- Ir(111) on CaO(110) (rock salt structure): ML-r²SCAN+rVV10 with HSE06 band edges Schottky barrier Φn 2.60 eV
- Re(0001) on Y2Si2O7(110) (thortveitite structure): ML-r²SCAN+rVV10 with HSE06 band edges Schottky barrier Φn 2.33 eV
- W(110) on BaO-ended BaZrO3(001) (cubic perovskite structure): ML-r²SCAN+rVV10 with HSE06 band edges Schottky barrier Φn 0.88 eV
- Zn(0001) on MgF2(100): ML-r²SCAN+rVV10 with HSE06 band edges Schottky barrier Φn 2.16 eV
- CuAu(101) on tetragonal zirconia-structured HfO2(001): ML-r²SCAN+rVV10 with HSE06 band edges Schottky barrier Φn 1.89 eV
- TiN(001) on LiTaO3(11−20): ML-r²SCAN+rVV10 with HSE06 band edges Schottky barrier Φn 0.94 eV
- Cd(0001) on ScPO4(100): ML-r²SCAN+rVV10 with HSE06 band edges Schottky barrier Φn 1.57 eV
- Ni(001) on Sc2Si2O7(110): ML-r²SCAN+rVV10 with HSE06 band edges Schottky barrier Φn 2.00 eV
- Ag(111) on MgTiO3(0001): ML-r²SCAN+rVV10 with HSE06 band edges Schottky barrier Φn 2.42 eV
- Co(0001) on β-gallia-structured Ga2O3(100): ML-r²SCAN+rVV10 with HSE06 band edges Schottky barrier Φn 0.54 eV
- Hf(0001) on rutile-structured GeO2(110): ML-r²SCAN+rVV10 with HSE06 band edges Schottky barrier Φn 0.35 eV
- Pt(001) on TeO2(100): ML-r²SCAN+rVV10 with HSE06 band edges Schottky barrier Φn 2.31 eV
- V(110) on zinc blende-structured SiC(110): ML-r²SCAN+rVV10 with HSE06 band edges Schottky barrier Φn 0.51 eV
- Pd(111) on MgO(110) (rock salt structure): ML-r²SCAN+rVV10 with HSE06 band edges Schottky barrier Φn 3.62 eV
- W(110) on AlF3(11−20): ML-r²SCAN+rVV10 with HSE06 band edges Schottky barrier Φn 3.05 eV
- Sn(100) on NaF(001): ML-r²SCAN+rVV10 with HSE06 band edges Schottky barrier Φn 4.16 eV
- RuAl(110) on TeO2(100) (paratellurite structure): ML-r²SCAN+rVV10 with HSE06 band edges Schottky barrier Φn 1.98 eV
- RuAl(110) on MgCO3(10−14): ML-r²SCAN+rVV10 with HSE06 band edges Schottky barrier Φn 2.66 eV
- Tl(0001) on LiF(001): ML-r²SCAN+rVV10 with HSE06 band edges Schottky barrier Φn 5.75 eV
- Tl(0001) on YF3(001) (β-YF3 structure): ML-r²SCAN+rVV10 with HSE06 band edges Schottky barrier Φn 3.84 eV
- CuZn(110) on K-terminated KMgF3(001): ML-r²SCAN+rVV10 with HSE06 band edges Schottky barrier Φn 5.36 eV
- Ir(111) on CaF2(111): ML-r²SCAN+rVV10 with HSE06 band edges Schottky barrier Φn 4.59 eV
- Nb(110) on HfGeO4(112): ML-r²SCAN+rVV10 with HSE06 band edges Schottky barrier Φn 2.15 eV
- Cu(111) on LiF(001) (rock salt structure): ML-r²SCAN+rVV10 with HSE06 band edges Schottky barrier Φn 6.43 eV